These calculated values have been blurred a little, so none is exact

formula; symmetry; case; method; remark; result
monoclinic HfO2; -; extra, interstitial nitrogen atom paired with an extra, interstitial nitrogen atom; approximate HSE06; "the host may rearrange around N_i–N_i(-4); N_i–N_i(-4) may not be converged; N_i(-3) can rearrange into a lower defect; the host may rearrange around N_i(-3); N_i can rearrange into a lower defect"; energy released by the reaction N_i(-3) + N_i(-1) → N_i–N_i(-4) 1.61 eV
wurtzite GaN; -; C substituting for Ga and the Ca-on-Ga substitution on neighbouring sites; approximate HSE06; -; complex binding energy, C_Ga(+1) + Ca_Ga(0) → C_Ga–Ca_Ga(+1) 1.82 eV
α-Al2O3; R-3c; one Ca atom in place of a host Al atom and a vacancy on the Al sublattice on neighbouring sites; approximate HSE06; "Ca_Al–v_Al(-4) may not be converged; Ca_Al–v_Al can rearrange into a lower defect; v_Al can rearrange into a lower defect"; binding energy (positive if they attract) (Ca_Al(-1) + v_Al(-3) → Ca_Al–v_Al(-4)) -0.56 eV